{"formula": "full-Heusler Ir2MnSi", "case": "(110) facet", "xc": "ML-r²SCAN", "electron work function [eV]": 4.92}
{"formula": "Sr2As2Os2WSeO16", "sg": "No. 160", "xc": "ML-HSE", "estimated bandgap [eV]": 1.84}
{"formula": "GaSbAs2", "sg": "I-42d", "case": "(211) surface", "xc": "ML-r2SCAN+rVV10", "E_surf [J/m²]": 0.52}
{"formula": "glassy Hf0.61Ta0.22Al0.17O2.025", "xc": "ML-r2SCAN+rVV10", "remark": "a learned potential made the glass", "formation energy [eV per atom]": -3.48}
{"formula": "TbIrSn", "sg": "No. 62", "case": "(100) facet", "xc": "ML-RPBE", "N adsorption energy (RPBE) [eV]": -0.24}
{"formula": "glassy Ga5S45Se41Si9", "xc": "ML-r2SCAN+D3", "remark": "a learned potential made the glass", "formation energy [eV per atom]": -0.14}
{"formula": "rubidium dihydrogen phosphite", "sg": "No. 146", "case": "(11-20) facet, from the bulk band edges", "xc": "ML-r2SCAN+U", "ionisation energy [eV]": 6.96}
{"formula": "junction between Al0.5625In0.4375As and Ga0.125In0.875P grown on GaAs(001)", "xc": "ML-HSE06 + SOC", "remark": "this method failed a lab check", "valence band lineup (In0.4375Al0.5625As measured from In0.875Ga0.125P) [eV]": 0.19}
{"formula": "NbCr2/silicon(110) interface, with Zr segregation", "xc": "ML-r2SCAN with HSE06 band edges", "remark": "this method failed a lab check", "Ec − EF at the interface [eV]": 0.37}
{"formula": "Ba21HgGe6Te28", "sg": "No. 148", "case": "(01-15) facet", "xc": "ML-r²SCAN", "E_surf [J/m²]": 0.34}
{"formula": "CaLaPt10", "sg": "Fm-3m", "xc": "ML-r²SCAN", "estimated bandgap [eV]": 0.00}
{"formula": "Po3CdCu2O6(OH)6", "sg": "No. 14", "xc": "ML-r2SCAN+rVV10", "bulk modulus K [GPa]": 59}
{"formula": "Ga2MgHfO6", "sg": "No. 14", "case": "temperature: 300", "xc": "ML-r²SCAN", "lattice contribution to the thermal conductivity at 300 K (directional average, single isotope per element, r2SCAN + BTE) [W/m-K]": 4.2}
{"formula": "GaTcSe4", "sg": "No. 109", "case": "(110) facet", "xc": "ML-r²SCAN", "electron work function [eV]": 5.39}
{"formula": "YCuSnS3", "sg": "No. 63", "case": "(Sn_Y + Y_Sn) defect complex, charge: 0", "xc": "ML-r2SCAN+rVV10", "E_f (close antisite pair) [eV]": 1.05}
{"formula": "Ag2Zr(SO3)2F2", "sg": "No. 64", "case": "(010) facet", "xc": "ML-r²SCAN", "ionisation energy [eV]": 5.55}